the YLuO3/Y0.5La0.5LuO3 heterojunction on a (001) Ba0.5Sr0.5HfO3 substrate was studied in an ML model of a dielectric-dependent hybrid with spin–orbit coupling (remark: this method failed a lab check), where its CBO (La0.5Y0.5LuO3 − YLuO3) equals 0.24 eV.
Mo3WTe2Se6 (P-6m2) was studied in ML-r²SCAN, where its low-frequency dielectric constant equals 13.9.